Machine-learning estimates, not calculations

ML-estimated r²SCAN+rVV10 predicts that WC-type MoP(101̄0) on top of hexagonal VP(101̄0) has an interface separation energy of 2.9 J/m^2.
ML-estimated r²SCAN+rVV10 gives monoclinic Pd₅B₂(100) on top of D03 Fe₃Si(110) an interface separation energy of 3.45 J/m^2.
ML-estimated r²SCAN+rVV10 gives tetragonal AlGaAs₂(100) [zincblende (110)] on top of trigonal Se(101̄0) an interface separation energy of 0.55 J/m^2.
ML-estimated r²SCAN+rVV10 predicts that the CoAl(110)/NiSi(111) interface (remark: this method has passed no lab check, and failed one on pairs that react) has a work of interfacial separation per unit area of 3.62 J/m^2.
ML-estimated r²SCAN+rVV10 predicts that the Mg(0001)/Mo₅Si₃(101) interface (remark: this method has passed no lab check, and failed one on pairs that react) has a work of interfacial separation per unit area of 2.35 J/m^2.
ML-estimated r²SCAN+rVV10 predicts that MAX-phase Ti₂GaN(0001) on top of cubic KMgF₃(110) (remark: this method failed a lab check: work of separation) has an interface separation energy of 1 J/m^2.
ML-estimated r²SCAN+rVV10 predicts that I4/mmm HfH2(101) on C2/c Cu6Sn5(001) has an interface separation energy of 1.92 J/m^2.
ML-estimated r²SCAN+rVV10 predicts that the Sn(100)/YTaO₄(1̄11) interface (remark: this method failed a lab check: a work of adhesion's change between two substrates) has a work of interfacial separation per unit area of 0.4 J/m^2.
ML-estimated r²SCAN+rVV10 gives I4/mcm Ta2Ni(211) on P63/mmc Cr2AlC(0001) an interface separation energy of 5.47 J/m^2.
ML-estimated r²SCAN+rVV10 predicts that wurtz-stannite Cu₂CdSiS₄(010) on top of rhombohedral RbSmSe₂(0001) has an interface separation energy of 0.28 J/m^2.
ML-estimated r²SCAN+rVV10 gives I4/mmm In(101) on Pnma SrSnO3(010) (remark: this method failed a lab check: work of separation) an interface separation energy of 1.24 J/m^2.
ML-estimated r²SCAN+rVV10 predicts that monoclinic Ta₂Te₃(201̄) on top of tetragonal TaTe₄(100) has an interface separation energy of 0.27 J/m^2.
ML-estimated r²SCAN+rVV10 predicts that cubic LuMg(100) on top of C15 YRh₂(110) has an interface separation energy of 4.36 J/m^2.
ML-estimated r²SCAN+rVV10 gives hexagonal BaAg₅(101̄0) on top of trigonal BaZnO₂(101̄0) (remark: this method failed a lab check: work of separation) an interface separation energy of 1.46 J/m^2.
ML-estimated r²SCAN+rVV10 gives tetragonal NbAs(001) on top of hexagonal WC(112̄0) an interface separation energy of 4.85 J/m^2.
ML-estimated r²SCAN+rVV10 predicts that cubic HoTl(111) on top of CsCl-type NdCd(110) has an interface separation energy of 1.92 J/m^2.
ML-estimated r²SCAN+rVV10 predicts that R-3m SrSn2As2(0001) on P63mc Ru7B3(0001) has an interface separation energy of 2.66 J/m^2.
ML-estimated r²SCAN+rVV10 gives the CuPd(110)/LiGaO₂(100) interface (remark: this method failed a lab check: a work of adhesion's change between two substrates) a work of interfacial separation per unit area of 1.74 J/m^2.
ML-estimated r²SCAN+rVV10 gives Co(0001) on OsO2(110) (rutile structure) (remark: this method has passed no lab check, and failed one on pairs that react) a work of interfacial separation per unit area of 2.56 J/m^2.
ML-estimated r²SCAN+rVV10 gives monoclinic Ni₃Sn₄(100) on top of bcc Ta(110) an interface separation energy of 3.49 J/m^2.
ML-estimated r²SCAN+rVV10 predicts that F-43m AlAs(110) on Pnma BaCl2(100) has an interface separation energy of 0.63 J/m^2.
ML-estimated r²SCAN+rVV10 gives cubic TbHg(110) on top of tetragonal GeO₂(100) (remark: this method failed a lab check: work of separation) an interface separation energy of 3.18 J/m^2.
ML-estimated r²SCAN+rVV10 gives rhombohedral Pd₂₀Te₇(011̄2) on top of hexagonal TaSi₂(101̄0) an interface separation energy of 3.33 J/m^2.
ML-estimated r²SCAN+rVV10 predicts that η′-Cu₆Sn₅(001) on top of monoclinic SrSiO₃(111̄) (remark: this method failed a lab check: work of separation) has an interface separation energy of 0.63 J/m^2.
ML-estimated r²SCAN+rVV10 gives cubic LuMg(100) on top of trigonal SrZn₂As₂(101̄1) (remark: this method failed a lab check: work of separation) an interface separation energy of 1.94 J/m^2.
ML-estimated r²SCAN+rVV10 gives C15 ScNi₂(100) on top of spinel MgIn₂S₄(100) (remark: this method failed a lab check: work of separation) an interface separation energy of 2.76 J/m^2.
ML-estimated r²SCAN+rVV10 gives the Al₃Sc(111)/tungsten carbide-structured TaN(101̄0) interface (remark: this method has passed no lab check, and failed one on pairs that react) a work of interfacial separation per unit area of 2.08 J/m^2.
ML-estimated r²SCAN+rVV10 predicts that cubic YB₆(110) on top of cubic LaSn₃(110) has an interface separation energy of 1.71 J/m^2.
ML-estimated r²SCAN+rVV10 gives the Pd(001)/Si-terminated Ti₃SiC₂(0001) interface (remark: this method has passed no lab check, and failed one on pairs that react) a work of interfacial separation per unit area of 5.12 J/m^2.
ML-estimated r²SCAN+rVV10 predicts that trigonal Zr₅Te₆(112̄0) on top of cubic Rb₂PbCl₆(110) (remark: this method failed a lab check: work of separation) has an interface separation energy of 1.72 J/m^2.
ML-estimated r²SCAN+rVV10 gives the Sr(111)/B-terminated AlB₂(0001) interface (remark: this method has passed no lab check, and failed one on pairs that react) a work of interfacial separation per unit area of 2.7 J/m^2.
ML-estimated r²SCAN+rVV10 gives tetragonal InPS₄(100) on top of orthorhombic PtF₄(010) an interface separation energy of 1.13 J/m^2.